Estimates, from a fitted model

# ML-estimated refractive index; ML-estimated fundamental band gap [electron volts]; ML-estimated linear thermal expansivity [10⁻⁶/K]
KZn4PO7 is 1.7 4.0 10.7
Gd0.3Sc0.7CrO3 is 2.3 3.0 8.7
KAlGeO4 is 1.6 6.0 11.5
MgGe3H8Br4N6 is 1.8 4.1 20.6
K2LiSiF6 is 1.4 9.8 31.3
NaHgBr3(Li2O)2 is 1.8 3.6 27.4
NaBSi2S6 is 2.1 3.7 14.7
LiScV2O7 (space group C2/c) is 2.0 2.9 7.3
Ba3Al2H12O12 is 1.6 5.7 19.4
Rb2AlNiF7 is 1.4 5.7 19.2
SnGeO3 is 2.2 2.8 13.2
SrZr0.21Sn0.79O3 is 2.0 4.5 8.4
In1.66Ga0.06As0.26S3 (space group P-3m1) is 2.7 2.2 14.5
Cs2Zn2Cr0.3S2.7O12 is 1.6 3.3 17.3
CuTe2PtO5 is 2.5 1.8 11.9
NaPd2BO4 is 2.3 1.6 12.7
GdCaH2ClO3 is 1.8 5.9 14.1
Ca2Ti2V2H4O9 is 2.1 1.3 11.8
Ba0.25Eu0.75O is 2.0 1.3 15.4
CaWF6 is 1.4 2.5 8.3
Tl2Ga2(SeO4)3 is 1.9 4.3 20.9
LiZn2BBr2O3 is 1.6 6.0 16.5
GaP3O9 is 1.6 7.3 12.3
MnGeP2 is 3.6 1.3 6.6
PrH9C3Cl5 is 1.6 5.1 28.2
Sb2GeO5 (space group Pnnm) is 2.0 3.7 10.9
Li3Zr2V3H6O16 is 1.9 3.3 12.5
BaLi2YCoF10 is 1.5 4.1 18.3
BaLi4(BO3)2 is 1.6 6.4 18.8
FFeS is 2.4 1.8 15.7
SrLu3Ga7O16 is 1.9 4.9 8.5
AgGd(WO4)2 is 2.2 3.5 10.5